Estimates, from a fitted model

# ML-estimated elastic constant C11 [GPa]; ML-estimated melting point [K]; ML-estimated Debye temperature Θ_D [kelvins]; ML-estimated formation enthalpy [eV/atom]; ML-estimated heat conductivity [W/(m K)]
AlBaPb is 80, 1200, 191, -0.51, 7.2
Cu0.9977Ag0.0023 is 170, 1300, 341, -0.01, 409
Gd2LuSiB2 is 182, 1800, 331, -0.63, 7.3
Na0.94Sr0.06 is 9.4, 390, 157, 0.00, 74
Be13Lu is 309, 1900, 885, -0.18, 61
Ru0.3Y0.7S1.909 is 130, 1600, 327, -1.6, 2.90
La2Au5Cl21 is 26.3, 500, 126, -1.0, 0.85
Cs2CaF4 is 69, 1100, 239, -3.5, 1.12